Q: What does ML-r²SCAN+rVV10 with HSE06 band edges give for the 1L-MoSi₂N₄/1T-TaS₂ interface (remark: this method failed a lab check)?
A: The φ_Bn is 1.60 eV.

Q: What does ML-r²SCAN+rVV10 with HSE06 band edges give for the 1L-α-In₂Se₃ (octahedral In down)/Ru (0001) interface (remark: this method failed a lab check)?
A: The φ_Bn is -0.34 eV.

Q: What does ML-r²SCAN+rVV10 with HSE06 band edges give for monolayer ZrNCl on In(001) (remark: this method failed a lab check)?
A: The φ_Bn is 0.18 eV.

Q: What does ML-r²SCAN+rVV10 with HSE06 band edges give for the 1L-SnS₂/In (001) interface (remark: this method failed a lab check)?
A: The φ_Bn is 0.20 eV.

Task: estimate the ML-r²SCAN+rVV10 with HSE06 band edges result for the 1L-ZrSe₂/Fe (110) interface (remark: this method failed a lab check).
Answer: φ_Bn 0.31 eV

Task: estimate the ML-r²SCAN+rVV10 with HSE06 band edges result for the 1L-SnO/graphite interface (remark: this method failed a lab check).
Answer: φ_Bn 2.38 eV

Task: estimate the ML-r²SCAN+rVV10 with HSE06 band edges result for the 1L-ZrSe₂/PdTe₂ interface (remark: this method failed a lab check).
Answer: φ_Bn 0.26 eV

Q: What does ML-r²SCAN+rVV10 with HSE06 band edges give for the 1L-GeS/CoSi₂ (110) interface (remark: this method failed a lab check)?
A: The φ_Bn is 1.23 eV.